# Learned estimates of DFT results for known or invented materials

When Mo6Al7 in R-3m is calculated with ML-DFT (r2SCAN), the estimated E_g is 0.00 eV.

We ran ML-DFT (r2SCAN) on Ti₄NSb₂ in Pbam and found that its estimated E_g is 0.00 eV.

When Sr2GdTaO6 in P21/c is calculated with ML-DFT (r2SCAN), the estimated E_g is 4.23 eV.

When Ba₂Hf₃Zn₆NiS₁₄ in R3 is calculated with ML-r²SCAN+rVV10, the estimated E_g is 0.91 eV.